# Predictions of a model fitted to DFT for possibly hypothetical materials

## 1L-Bi2Te3 on a Cr (110) electrode
ML-r2SCAN+rVV10 with HSE06 band edges results
remark: this method failed a lab check
φBn: -0.68 eV

## monolayer MoSe2 on NiTe2
ML-r2SCAN+rVV10 with HSE06 band edges results
remark: this method failed a lab check
φBn: 0.80 eV

## 1L-antimonene on an Ir (111) electrode
ML-r2SCAN+rVV10 with HSE06 band edges results
remark: this method failed a lab check
φBn: 0.98 eV

## 1L-SnSe2 on a Rh (110) electrode
ML-r2SCAN+rVV10 with HSE06 band edges results
remark: this method failed a lab check
φBn: 0.26 eV

## monolayer SnO on Al(111)
ML-r2SCAN+rVV10 with HSE06 band edges results
remark: this method failed a lab check
φBn: 1.57 eV

## 1L-α-In2Se3 (octahedral In down) on a Re (0001) electrode
ML-r2SCAN+rVV10 with HSE06 band edges results
remark: this method failed a lab check
φBn: -0.20 eV

## 1L-MoSSe (S side down) on a Ru (0001) electrode
ML-r2SCAN+rVV10 with HSE06 band edges results
remark: this method failed a lab check
φBn: 0.64 eV

## 1L-HfS2 on a V (110) electrode
ML-r2SCAN+rVV10 with HSE06 band edges results
remark: this method failed a lab check
φBn: 0.50 eV

## monolayer MoSe2 on Bi(0001)
ML-r2SCAN+rVV10 with HSE06 band edges results
remark: this method failed a lab check
φBn: 0.30 eV

## monolayer SnSe2 on 1T-TaS2
ML-r2SCAN+rVV10 with HSE06 band edges results
remark: this method failed a lab check
φBn: 0.29 eV

## 1L-WS2 on a Ni (111) electrode
ML-r2SCAN+rVV10 with HSE06 band edges results
remark: this method failed a lab check
φBn: 0.82 eV

## 1L-WS2 on a graphite electrode
ML-r2SCAN+rVV10 with HSE06 band edges results
remark: this method failed a lab check
φBn: 0.71 eV

## monolayer ZrNCl on Sn(101)
ML-r2SCAN+rVV10 with HSE06 band edges results
remark: this method failed a lab check
φBn: 0.18 eV

## 1L-MoSSe (S side down) on a Ti (0001) electrode
ML-r2SCAN+rVV10 with HSE06 band edges results
remark: this method failed a lab check
φBn: 0.80 eV

## 1L-WSi2N4 on a Mg (0001) electrode
ML-r2SCAN+rVV10 with HSE06 band edges results
remark: this method failed a lab check
φBn: 0.71 eV

## monolayer SnO on Cr(100)
ML-r2SCAN+rVV10 with HSE06 band edges results
remark: this method failed a lab check
φBn: 1.98 eV